Machine-learning estimates, not calculations

Within ML-estimated r2SCAN+rVV10, Im-3m Li(100) on Pnnm FeP2(101) (remark: this method failed a lab check: work of separation) is found to have an ideal work of separation of 2.34 J/m2.
the Cu (111)/B-terminated CuAl2-type Ta$_{2}$B (001) interface was studied in ML-estimated r2SCAN+rVV10 (remark: this method has passed no lab check, and failed one on pairs that react), where its ideal work of separation equals 3.68 J/m2.
Pnma Ir2Si(001) on P-6m2 NbN(10-12) was studied in ML-estimated r2SCAN+rVV10, where its ideal work of separation equals 4.7 J/m2.
Within ML-estimated r2SCAN+rVV10, hexagonal Hf$_{2}$S (10$\bar{1}$2) grown on cubic RbBr (100) (remark: this method failed a lab check: work of separation) is found to have an ideal work of separation of 0.59 J/m2.
P6/mmm SrAg5(0001) on F-43m BN(111)A was studied in ML-estimated r2SCAN+rVV10 (remark: this method failed a lab check: work of separation), where its ideal work of separation equals 1.65 J/m2.
Within ML-estimated r2SCAN+rVV10, I4/mcm W2B(211) on P63/mmc Be(0001) is found to have an ideal work of separation of 4.28 J/m2.
Within ML-estimated r2SCAN+rVV10, cubic Ir$_{3}$Ge$_{7}$ (110) grown on cubic Cr (100) is found to have an ideal work of separation of 3.1 J/m2.
Within ML-estimated r2SCAN+rVV10, Pnma IrGe(011) on Fd-3m C(100) (remark: this method failed a lab check: work of separation) is found to have an ideal work of separation of 3.52 J/m2.